Machine-learning estimates for known or invented materials

Sb2Se6O21(10-1) slab in P-1 by ML-r²SCAN+rVV10 => predicted surface gap 3.04 eV
rubidium palladium chloride Rb2PdCl4 in P4/mmm by ML-r²SCAN+rVV10 => vibrational free energy at 600 K -200 meV per atom
Ag3PdF7 in Cm by ML-r2SCAN meta-GGA => energy of the next conduction band above the lowest one 0.45 eV
monoclinic HfS3(001)/proustite Ag3AsS3(11-20) stack by ML-r²SCAN+rVV10 => potential step due to the interface dipole -0.46 eV